Estimated by a model fitted to DFT

crystal & space group & case & method & result \\
\hline
ferroelectric orthorhombic HfO2 & - & vacant Hf site beside N on the O site & estimated HSE06 & neutral-state association energy 4.45 eV \\
wurtzite ZnO & - & complex of an oxygen atom occupying a zinc site and a Co_i interstitial & surrogate HSE06 & binding energy of the +2 complex 2.06 eV \\
2H-MoS2 & - & complex of one I atom in place of a host S atom and the Mn_i defect at nearest-neighbour separation & estimated HSE06 & energy gain upon I_S(+1) + Mn_i(0) + e⁻ → I_S–Mn_i(0) -0.02 eV \\
bixbyite In2O3 & Ia-3 & complex of one B atom in place of a host In atom and one N atom in place of a host O atom at nearest-neighbour separation & ML-estimated HSE06 & binding energy (positive if they attract) (B_In(0) + N_O(+1) → B_In–N_O(+1)) 1.27 eV \\
InGaZnO4 & P2/m & 1NN complex of Si occupying one Zn site with a single Ca atom replacing Ga, an ordered alloy & ML-estimated HSE06 & association energy for Ca_Ga(-1) + Si_Zn(+2) → Ca_Ga–Si_Zn(+1) 0.85 eV \\
cuprite Cu2O & - & Re atom occupying a Cu site paired with a Cu vacancy & ML-HSE06 & neutral complex dissociation energy 2.08 eV \\
4H-SiC & - & nearest-neighbor pair of Sn replacing a Si atom and substitutional P on the C sublattice & ML-estimated HSE06 & binding energy (positive if they attract) (Fermi level at the valence band's top) -0.24 eV \\
zinc-blende InP & - & Ti at a site normally held by In immediately neighbouring O at a site normally held by P & surrogate HSE06 & binding energy of the +2 complex -0.05 eV \\